TaRh3 on InGaAs2(001) | ML-DFT (r2SCAN) | interfacial energy per unit area (γ_int) 0.83 J/m²
Sn34Ge35Si7Se24 glass | ML-DFT (r2SCAN) (remark: a learned potential made the glass) | static dielectric constant ε0 27.9
(2 0 -1)-oriented Ir2MnNa2S6 surface (space group C2/m) | ML-DFT (r2SCAN) | E_surf 0.51 J/m²
66.7SiO2-21.3Al2O3-12Y2O3 glass (mol%) | ML-DFT (r2SCAN) (remark: a learned potential made the glass) | formation energy -3.14 eV/atom
AlPr3O6 (space group Cmc2_1) | ML-HSE06, on the structure from r2SCAN | optical permittivity ε_opt 3.66
crystalline W3Zn gate on amorphous Al2O3, with 7 interfacial O atoms per nm² | ML-DFT (r2SCAN) (remark: a learned potential made the glass; this method failed a lab check) | effective gate work function φm,eff 4.84 eV
(1 0 0)-oriented Sn3Pb2O8 surface (space group C2/m) | ML-r2SCAN+U | ionization potential 5.34 eV
Ba3P2Se8 (space group P2_1/c), Co_Ba center | ML-r2SCAN+rVV10 with HSE06 band edges (remark: further charges may be stable) | charge-state transition level (0/1-) referenced to the VBM 1.44 eV
IrLiRb2Cl6 (space group P-3m1) | ML-r2SCAN+rVV10 | hole mass 3.6 m₀
RhAl10Nb16Ti (space group R3m) | ML-hybrid DFT (HSE06) | estimated Eg 0.00 eV
Sc3RuC4 on AlGaN2(0001) | ML-r2SCAN with HSE06 band edges (remark: this method failed a lab check) | Ec − EF at the interface 1.08 eV
Cu2SrBaS2F2 (space group P4mm) | ML-DFT (r2SCAN) (remark: without LO-TO splitting) | highest phonon wavenumber at q = 0 (without LO–TO splitting) 320 cm^-1
crystalline Ru3Pt gate on amorphous ZrO2 | ML-DFT (r2SCAN) (remark: a learned potential made the glass) | unrelaxed work of separation 1.57 J/m²
amorphous SiO2/HfO2 interface with 10.9×10¹⁴ boron atoms per cm² added as an oxide layer | ML-DFT (r2SCAN) (remark: a learned potential made the glass; this method failed a lab check; the HfO2 is largely crystalline) | threshold voltage shift ΔVth -0.140 V
RhPb2/Si(110), with Mo segregation | ML-DFT (r2SCAN) | interfacial energy per unit area (γ_int) 0.37 J/m²
lead pyroarsenate (space group Ima2) | ML-DFT (r2SCAN) | optical permittivity ε_opt 4.74
Ni3Cr gate on amorphous SiO2 | ML-DFT (r2SCAN) (remark: a learned potential made the glass) | unrelaxed work of separation 0.82 J/m²
(10-14)-oriented Cu3Pt4 surface (space group R-3m) | ML-DFT (r2SCAN) | E_surf 1.84 J/m²
SrPTe3 (space group P2_1/c), Si_P center | ML-r2SCAN+rVV10 with HSE06 band edges (remark: further charges may be stable) | charge-state transition level (0/1-) referenced to the VBM 0.29 eV
(Sn,Ta)Ox-inserted amorphous SiO2/HfO2 (inserted cations: 50% Sn, 50% Ta) | ML-DFT (r2SCAN) (remark: a learned potential made the glass; this method failed a lab check; the HfO2 is largely crystalline) | threshold voltage shift ΔVth -0.168 V
body-centered cubic tungsten, dilute Rh dopant | ML-DFT (r2SCAN) | heat of solution ΔH_sol from the pure element 0.97 eV
Tl2ScBO6 (space group P2/m) | ML-r2SCAN+U | hole mass 2.39 m₀
(0 1 0)-oriented Bi8O23 surface (space group P2/c), from the bulk band edges | ML-r2SCAN+U | ionization potential 7.52 eV
amorphous Y2O3 on monolayer WS2 | ML-r2SCAN with hybrid band edges (remark: a learned potential made the glass; this method failed a lab check) | CBO (Y2O3 relative to WS2) 3.05 eV